{"compound": "amorphous Si11Se65Te24", "method": "ML-r²SCAN+rVV10", "remark": "a learned potential made the glass", "modulus of elasticity [GPa]": 14.1}
{"compound": "amorphous Al2O3 with a crystalline MoC overlayer, with 7 O/nm² at the interface", "method": "ML-r²SCAN", "remark": "a learned potential made the glass", "unrelaxed work of adhesion [J m-2]": 1.81}
{"compound": "Rb4VAgAs2", "space_group": "C2/m", "method": "ML-r²SCAN+rVV10", "CBM effective mass [m_0]": 1.07}
{"compound": "NbTaB3", "space_group": "Cmcm, #63", "method": "ML-r²SCAN", "electrical resistivity at 300 K [uOhm cm]": 11.2}
{"compound": "Os2Zr4N", "space_group": "Fd-3m, #227", "method": "ML-HSE06", "estimated energy band gap [eV]": 0.00}
{"compound": "NbVSi2As2", "space_group": "P4mm", "system": "(117) surface", "method": "an ML model of the study of adsorption in HSE06+D4 (starting from r²SCAN's structures)", "adsorption energy ΔE_N calculated with HSE06+D4 [eV]": -0.88}
{"compound": "a-ZnSiOx (Zn:Si = 92:8)", "method": "ML-r²SCAN", "remark": "a learned potential made the glass", "εs": 11.4}
{"compound": "GeSi2Te4S2", "space_group": "I-42d", "method": "ML-r²SCAN", "high-frequency dielectric constant ε∞": 6.89}
{"compound": "CdCu2GeSe3S", "space_group": "Cm, #8", "system": "In_Cd", "method": "ML-HSE06", "remark": "further charges may be stable", "(+/0) defect level above the top of the valence band [eV]": 1.02}
{"compound": "FeGa4Sr2SeS9 (201) surface", "space_group": "P21, #4", "method": "ML-r²SCAN+rVV10", "E_surf [J m-2]": 0.59}
{"compound": "amorphous ZrO2 with a crystalline W3TaC4 overlayer", "method": "ML-r²SCAN", "remark": "a learned potential made the glass", "unrelaxed work of adhesion [J m-2]": 1.93}
{"compound": "Ge5Li3RbO3", "space_group": "P21/c, #14", "method": "ML-r²SCAN+rVV10", "hole effective mass mh* [m_0]": 0.51}
{"compound": "MgSr20Zn6O26", "space_group": "Cm, #8", "method": "ML-r²SCAN", "incompressibility [GPa]": 92}
{"compound": "ZnCu2GeS4", "space_group": "Pmn21, #31", "system": "Ho_Zn, growth conditions giving the lowest defect formation energy", "method": "ML-r²SCAN with HSE06 band edges", "remark": "further charges may be stable", "ΔHf (EF = E_VBM + Eg/2) [eV]": 1.68}
{"compound": "MnNa3Br7", "space_group": "P4/mbm, #127", "method": "ML-r²SCAN+U+rVV10", "estimated energy band gap [eV]": 0.38}
{"compound": "Bi(0001)/HfSi2(111) interface", "method": "ML-r²SCAN+rVV10", "remark": "this method failed a lab check", "interface separation energy [J m-2]": 0.70}